ML-r2SCAN+D3 predicts that a-Se7As14S79 (remark: a learned potential made the glass) has an energy of formation of 0.02 eV/atom. ML-r²SCAN gives amorphous 38.4La2O3–55.1SiO2–6.5Ta2O5 (mol%) (remark: a learned potential made the glass) an energy of formation of -3.40 eV/atom. ML-r²SCAN predicts that amorphous Ge83Y9Ta8 oxide (remark: a learned potential made the glass) has an energy of formation of -2.29 eV/atom. ML-r²SCAN gives amorphous Si88Mg12 oxynitride with 10% N (remark: a learned potential made the glass) an energy of formation of -2.68 eV/atom. ML-r²SCAN predicts that a-Si0.76Al0.15La0.09O1.321N0.373 (remark: a learned potential made the glass) has an energy of formation of -2.54 eV/atom. ML-r2SCAN+D3 predicts that a-As27Ge13Se35Te25 (remark: a learned potential made the glass) has an energy of formation of -0.01 eV/atom. ML-r²SCAN gives a-Si0.65Al0.35O0.97N0.57 (remark: a learned potential made the glass) an energy of formation of -2.20 eV/atom. ML-r²SCAN predicts that amorphous 65.1SiO2–15.7Ta2O5–14.5TiO2–4.8Y2O3 (mol%) (remark: a learned potential made the glass) has an energy of formation of -3.01 eV/atom. ML-r²SCAN gives amorphous Si96Sr4 oxide (remark: a learned potential made the glass) an energy of formation of -2.94 eV/atom. ML-r2SCAN+D3 predicts that a-As29Si14Se32Te25 (remark: a learned potential made the glass) has an energy of formation of -0.07 eV/atom. ML-r2SCAN+D3 predicts that a-Ga16As14Se70 (remark: a learned potential made the glass) has an energy of formation of -0.20 eV/atom. ML-r²SCAN gives amorphous 58SiO2–13.6Ta2O5–28.4MgO (mol%) (remark: a learned potential made the glass) an energy of formation of -2.93 eV/atom. ML-r2SCAN+D3 predicts that a-Ge35S49Te16 (remark: a learned potential made the glass) has an energy of formation of -0.18 eV/atom. ML-r²SCAN gives a-Si0.78Y0.22O1.47N0.28 (remark: a learned potential made the glass) an energy of formation of -2.75 eV/atom. ML-r2SCAN+D3 gives a-Al27Sb6Se67 (remark: a learned potential made the glass) an energy of formation of -0.60 eV/atom. ML-r2SCAN+D3 gives amorphous Si16Ge23Se33S28 (remark: a learned potential made the glass) an energy of formation of -0.33 eV/atom.